According to ML-r2SCAN+rVV10 with HSE06 band edges, scheelite CaWO₄ (001) grown on rhombohedral RbLaSe₂ (101̄4) has a valence offset (film less substrate) of -3.19 eV. At the ML-r2SCAN+rVV10 with HSE06 band edges level, cubic CdTe (100) grown on trigonal CaMg₂Bi₂ (101̄1) shows a valence offset (film less substrate) of -1.25 eV. At the ML-r2SCAN+rVV10 with HSE06 band edges level, cubic Mg₂Sn (110) grown on TiO₂ (100) [P4₂/mnm] shows a valence offset (film less substrate) of 3.23 eV. At the ML-r2SCAN+rVV10 with HSE06 band edges level, chalcopyrite AgAlTe₂ (110) grown on tetragonal Ca₂ZnN₂ (001) shows a valence offset (film less substrate) of -0.65 eV. At the ML-r2SCAN+rVV10 with HSE06 band edges level, trigonal La₂O₂Se (0001) grown on ferroelectric orthorhombic ZrO₂ (100) shows a valence offset (film less substrate) of 2.09 eV. At the ML-r2SCAN+rVV10 with HSE06 band edges level, P-3m1 HfS2(0001) on R-3m KLaO2(0001) shows a valence offset (film less substrate) of -0.85 eV. According to ML-r2SCAN+rVV10 with HSE06 band edges, TiO₂ (112) [I4₁/amd] grown on tetragonal GeO₂ (110) has a valence offset (film less substrate) of -0.19 eV. According to ML-r2SCAN+rVV10 with HSE06 band edges, cubic MgS (100) grown on trigonal Li₂ZrF₆ (101̄0) has a valence offset (film less substrate) of 5.50 eV. According to ML-r2SCAN+rVV10 with HSE06 band edges, Pnma TaVO5(100) on P42/nmc HfO2(101) has a valence offset (film less substrate) of -0.81 eV. According to ML-r2SCAN+rVV10 with HSE06 band edges, I-42d AgAlTe2(110) on Fm-3m Ar(100) has a valence offset (film less substrate) of 5.38 eV. At the ML-r2SCAN+rVV10 with HSE06 band edges level, tetragonal AlGaAs₂ (100) [zincblende (110)] grown on fergusonite GdNbO₄ (221̄) (remark: 4f levels left out) shows a valence offset (film less substrate) of 3.58 eV. According to ML-r2SCAN+rVV10 with HSE06 band edges, perovskite GdGaO₃ (100) grown on cubic Si (110) (remark: 4f levels left out) has a valence offset (film less substrate) of -3.99 eV. According to ML-r2SCAN+rVV10 with HSE06 band edges, P42/nmc ZrO2(100) on P42/mnm MgF2(100) has a valence offset (film less substrate) of 3.25 eV. At the ML-r2SCAN+rVV10 with HSE06 band edges level, cubic Si (100) grown on Rb₂ZnH₄ (001) [I4/mmm] shows a valence offset (film less substrate) of 1.62 eV. According to ML-r2SCAN+rVV10 with HSE06 band edges, tetragonal ZnGeP₂ (110) grown on cuprite Cu₂O (110) has a valence offset (film less substrate) of 0.17 eV. At the ML-r2SCAN+rVV10 with HSE06 band edges level, cubic CaTe (100) grown on orthorhombic Ca₃SiO (100), coincidence cell 2 shows a valence offset (film less substrate) of -2.16 eV. According to ML-r2SCAN+rVV10 with HSE06 band edges, rhombohedral InSe (0001) grown on cubic GaSb (100), coincidence cell 2 has a valence offset (film less substrate) of -1.41 eV. At the ML-r2SCAN+rVV10 with HSE06 band edges level, P3121 GeO2(10-11) on C2/m Zn2V2O7(021) shows a valence offset (film less substrate) of -1.01 eV. At the ML-r2SCAN+rVV10 with HSE06 band edges level, trigonal SnSe₂ (0001) grown on rhombohedral Sr₂NI (112̄0), coincidence cell 2 shows a valence offset (film less substrate) of -0.53 eV. According to ML-r2SCAN+rVV10 with HSE06 band edges, tetragonal NiSi₃P₄ (102) grown on trigonal SnSe₂ (0001), coincidence cell 2 has a valence offset (film less substrate) of 0.56 eV. According to ML-r2SCAN+rVV10 with HSE06 band edges, Fm-3m PbSe(110) on R-3m BaTiF6(11-20) has a valence offset (film less substrate) of 5.78 eV. At the ML-r2SCAN+rVV10 with HSE06 band edges level, Fm-3m LiI(100) on P3121 Te(10-10) shows a valence offset (film less substrate) of -1.52 eV. At the ML-r2SCAN+rVV10 with HSE06 band edges level, tetragonal Ga₂AsP (100) [zincblende (110)] grown on orthorhombic Sb₂Se₃ (100) shows a valence offset (film less substrate) of 0.66 eV. According to ML-r2SCAN+rVV10 with HSE06 band edges, trigonal SnS₂ (0001) grown on orthorhombic Rb₂PtS₂ (011) has a valence offset (film less substrate) of -1.56 eV. According to ML-r2SCAN+rVV10 with HSE06 band edges, tetragonal CuAlS₂ (110) grown on orthorhombic Ca₃GeO (100) has a valence offset (film less substrate) of -2.26 eV. At the ML-r2SCAN+rVV10 with HSE06 band edges level, Cmce Bi2TeO6(010) on P63/mmc WSe2(0001) shows a valence offset (film less substrate) of -2.31 eV. According to ML-r2SCAN+rVV10 with HSE06 band edges, rhombohedral MgPdF₆ (0001) grown on orthorhombic La₃TaO₇ (110), coincidence cell 3 has a valence offset (film less substrate) of -2.94 eV. According to ML-r2SCAN+rVV10 with HSE06 band edges, Fm-3m PbS(100) on F-43m CdTe(110) has a valence offset (film less substrate) of 0.36 eV. According to ML-r2SCAN+rVV10 with HSE06 band edges, I41/amd CaCrO4(100) on I-42d CuInS2(101) has a valence offset (film less substrate) of -2.85 eV. According to ML-r2SCAN+rVV10 with HSE06 band edges, SiC (110) [F4̄3m] grown on tetragonal BaHfN₂ (001) has a valence offset (film less substrate) of -0.95 eV. According to ML-r2SCAN+rVV10 with HSE06 band edges, cubic ZnS (110) grown on antiperovskite Na₃OCl (110) has a valence offset (film less substrate) of -1.21 eV. At the ML-r2SCAN+rVV10 with HSE06 band edges level, orthorhombic GeS (100) grown on rhombohedral NaErS₂ (0001) (remark: 4f levels left out) shows a valence offset (film less substrate) of -0.63 eV.